Surrogate-model predictions

crystal	system	method	result
monoclinic HfO2	oxygen vacancy next to an extra, interstitial iron atom	surrogate HSE06	complex binding energy, v_O(+2) + Fe_i(+2) → v_O–Fe_i(+4) -0.33 eV
4H-SiC	vacancy on the Si site beside substitutional As on the C sublattice	estimated HSE06	binding energy, neutral complex from neutral partners 4.85 eV